These calculated values have been blurred a little, so none is exact.

For SiO2(101) [P43212] grown on cubic YNiBi(110), the approximate r2SCAN+rVV10 ideal work of separation is about 2.05 J/m2.
Entry for Bi(0001) on ZnWO4(010) (wolframite structure) (remark: this method failed a lab check: a work of adhesion's change between two substrates): approximate r2SCAN+rVV10 ideal work of separation = 0.3 J/m2.
The value we adopt for the approximate r2SCAN+rVV10 ideal work of separation of Pb(111)/lithium niobate-structured LiNbO3(11−20) (remark: this method failed a lab check: a work of adhesion's change between two substrates) is 0.41 J/m2.
If you need the ideal work of separation for cubic Ta(110) grown on tetragonal V3B2(201), approximate r2SCAN+rVV10 gives 5.50 J/m2.
